To the reader: each result here is what a machine-learned model estimates the named functional would give, not a calculation or measurement. Some random noise has been added.

Surrogate r2SCAN segregation energy (best interface site versus semiconductor bulk, negative values favour pile-up) for interstitial H sitting between the Pt film and the Ge(111) surface (remark: an idealized interface): -1.0 eV.
Going by surrogate HSE06, the binding energy for the Pt interstitial in the first coordination shell of Cd substituting for Si in Si (remark: all defects neutral) should be 2.0 eV.
If you need the work of separation for the TiN(001)/FeB-type HfSi(111) junction incorporating N at an areal density of 9.3 nm^-2 (remark: not checked against measurements), surrogate r2SCAN gives 0.2 J/m².
What does surrogate r2SCAN+rVV10 give for the film-substrate work of separation (including relaxation, with the impurity remaining on the surface where it is more stable) of TiAl(101) on Ti-ended Ti5Si3(0001) (Mn5Si3 structure) with 1/2 ML of S where the two meet (remark: this method has passed no lab check, and failed one on pairs that react)? 1.7 J/m2.
We consider the first-neighbour pair formed by a single Mo interstitial and the S monovacancy in bulk 2H-MoS2 (remark: all defects neutral), for which the surrogate HSE06 defect-defect binding energy is about 1.7 eV.
For the segregation energy (negative when the best interface site is more stable than a site inside the semiconductor) of the Pd_i defect at an interface site in the amorphous Nb0.9Ti0.1O2.45/SiGe(001) stack (remark: an idealized interface; a learned potential made the glass), surrogate r2SCAN yields -0.6 eV.
The entry for the nearest-neighbour pair of substitutional Pd on the La site and interstitial S in La2O3 (P-3m1) records the surrogate HSE06 defect-pair binding energy (all species neutral, positive for attraction) as about 1.9 eV.
Here the neutral binding energy (referenced to the two isolated neutral defects, positive if pairing is favoured) for a complex of a single Se atom replacing Ge and a single La atom replacing Ge at nearest-neighbour separation in Ge is given by surrogate HSE06 as 2.6 eV.
For reference, the surrogate r2SCAN segregation energy for Mn at an interstitial site at the plane of contact between Mo3Si (A15) and Si(110) (remark: an idealized interface) is -3.3 eV.
